Estimates, from a fitted model

Columns: ML-estimated volume per atom [Å³]; ML-estimated bulk modulus B [gigapascals]; ML-estimated formation enthalpy [eV/atom]
PbSe0.96S0.04, 28.6, 52, -0.50
SmP2H0.6Na1.4CO6, 13.21, 55, -2.41
Mg3Be2Si3H2O12, 9.35, 116, -2.90
Sc2NiIrO6, 10.46, 196, -2.43
In0.4Sr1.6MnO4 (indium strontium manganese oxide), 13.03, 130, -2.59
Eu3Gd3CoPt39 intermetallic, 17.02, 206, -0.45
Sr2HfCBr3N3, 21.9, 38.3, -1.59
AgTmSe2 (silver thulium selenide), 24.3, 57, -1.34
Rb2PtSi3O9, 14.50, 69, -2.49
YbAgPt intermetallic (space group Pnma), 19.47, 110, -0.68
RbCdH8P3O13, 11.19, 31.5, -1.78
Mn2FeO5F, 10.41, 142, -1.95
TaW7 intermetallic (space group P4/mmm), 16.01, 292, -0.07
Eu2MnS6Si2Te, 24.4, 46.1, -1.40
CoMn2B2O6, 10.09, 132, -2.22
TiC0.86N0.14, 10.45, 245, -1.08